# Predictions of a model fitted to DFT for known or invented materials

Al3Mo (P42/mnm, #136) | ML-r²SCAN | ε2^inter(0.5 eV): 17.1
NpCa2Na3S6 (C2/m, #12) | ML-r²SCAN+SOC | CB spin-splitting coefficient α: 0.0000 eV Å
WMg2ZnO6 (R3, #146) | ML-HSE06 | predicted electronic band gap Eg with SOC included: 4.47 eV
AlSn2Ni2PdHf3 (Amm2, #38) | ML-r²SCAN | interconnect figure of merit ρλ: 29.3 ×10⁻¹⁶ Ω m²